Calculated results with some random noise added

ferroelectric orthorhombic HfO2, Sc substitutional on Hf adjacent to a Ti substitutional on Hf by approximate HSE06 → E_bind (EF at midgap, positive if bound) -0.11 eV